Surrogate-model predictions

monoclinic AlGa<sub>3</sub>N<sub>4</sub>(010) [wurtzite (11-20)] covered by cubic Th(100) was studied in estimated r²SCAN+rVV10 (remark: this method failed a lab check: work of separation), where its separation work equals 2.46 J/m².
Within estimated r²SCAN+rVV10, tetragonal SrCu<sub>2</sub>O<sub>2</sub>(100) covered by tetragonal Pd<sub>4</sub>S(100) (remark: this method failed a lab check: work of separation) is found to have a separation work of 2.05 J/m².
hexagonal LaGa<sub>2</sub>(0001) covered by hexagonal Ti<sub>3</sub>AlC<sub>2</sub>(0001) was studied in estimated r²SCAN+rVV10, where its separation work equals 3.57 J/m².
Within estimated r²SCAN+rVV10, Ca(001) bonded to TiC(001) (remark: this method has passed no lab check, and failed one on pairs that react) is found to have an ideal work of separation (W<sub>sep</sub>) of 1.58 J/m².
Pb(111) on MgGa2O4(001) (spinel structure) was studied in estimated r²SCAN+rVV10 (remark: this method failed a lab check: a work of adhesion's change between two substrates), where its ideal work of separation (W<sub>sep</sub>) equals 0.41 J/m².
P-31m Ta2N(10-10) on Pmc21 InGaN2(010) [wurtzite (10-10)] was studied in estimated r²SCAN+rVV10 (remark: this method failed a lab check: work of separation), where its separation work equals 3.14 J/m².
hexagonal Ta<sub>2</sub>GaC(0001) covered by cubic PrPt<sub>2</sub>(110) was studied in estimated r²SCAN+rVV10, where its separation work equals 4.2 J/m².
Within estimated r²SCAN+rVV10, cubic PtAs<sub>2</sub>(100) covered by cubic Ti<sub>3</sub>AlC(100) (remark: this method failed a lab check: work of separation) is found to have a separation work of 2.74 J/m².